# ML estimates for materials that may not exist

ML-DFT (r2SCAN) run on C17H12O4 (#2) finished: static relative permittivity = 4.17
ML-DFT (r2SCAN) run on Pb2TiO7Se2ClF (#4) finished: static relative permittivity = 29.7
ML-DFT (r2SCAN) run on Rb3SiCl3O14 (#44) finished: static relative permittivity = 5.29
ML-r²SCAN and r²SCAN+rVV10 run on Y2BiScS6 (Ibca) finished: static relative permittivity = 20.7
ML-hybrid DFT (HSE06) run on Zn2GeSnP4 (#82) finished: static relative permittivity = 11.7
ML-DFT (r2SCAN) run on OsLaSr2O6 (#14) finished: static relative permittivity = 22.0
ML-r²SCAN+rVV10 run on ZnMgSe2 (#31) finished: static relative permittivity = 8.0
ML-r²SCAN+U and PBEsol+U run on Fe6CrV2TiO14 (#2) finished: static relative permittivity = 23.5